Surrogate-model predictions

Fd-3m TiW(100) [bcc (100)] on Fm-3m CaTe(100) by ML-r2SCAN+rVV10 (remark: this method failed a lab check: work of separation) -> work of separation 1.36 J/m2
Fm-3m PbTe(100) on I4/mmm Ba2SnO4(001) by ML-r2SCAN+rVV10 -> work of separation 0.49 J/m2
LuMg (110) on top of HoHg (111) by ML-r2SCAN+rVV10 -> work of separation 2.21 J/m2
NiB (110) on top of FeSn (10-10) by ML-r2SCAN+rVV10 -> work of separation 2.34 J/m2
Y2BiO2 (101) on top of Ga2S3 (010) by ML-r2SCAN+rVV10 (remark: this method failed a lab check: work of separation) -> work of separation 1.22 J/m2
Ru (10-10) on top of GdNbO4 (110) by ML-r2SCAN+rVV10 (remark: this method failed a lab check: work of separation) -> work of separation 1.35 J/m2
Gd3GaO6 (110) on top of MgS (100) by ML-r2SCAN+rVV10 -> work of separation 0.96 J/m2
Pmc21 AlGaN2(100) [wurtzite (11-20)] on Fm-3m ZrO2(110) by ML-r2SCAN+rVV10 -> work of separation 2.05 J/m2
FeNi (001) on top of InNbO4 (110) by ML-r2SCAN+rVV10 (remark: this method failed a lab check: work of separation) -> work of separation 2.04 J/m2
TiSe (10-10) on top of NiSb (0001) by ML-r2SCAN+rVV10 -> work of separation 1.85 J/m2
Ni(111) on ReB2(10−10) (rhenium diboride structure) by ML-r2SCAN+rVV10 (remark: this method has passed no lab check, and failed one on pairs that react) -> work of separation 4.78 J/m2
Ta (100) on top of Rb2S (110) by ML-r2SCAN+rVV10 (remark: this method failed a lab check: work of separation) -> work of separation 0.87 J/m2
Pnma Pt2Ge3(100) on F-43m GaSb(110) by ML-r2SCAN+rVV10 (remark: this method failed a lab check: work of separation) -> work of separation 1.63 J/m2
I41/amd MoB(001) on Pnma Mg2SiO4(100) by ML-r2SCAN+rVV10 (remark: this method failed a lab check: work of separation) -> work of separation 1.03 J/m2
Pm-3n Nb3Ge(100) on Fm-3m NdTe(100) by ML-r2SCAN+rVV10 -> work of separation 1.87 J/m2
ScPt3 (111) on top of PrH2 (111) by ML-r2SCAN+rVV10 -> work of separation 2.69 J/m2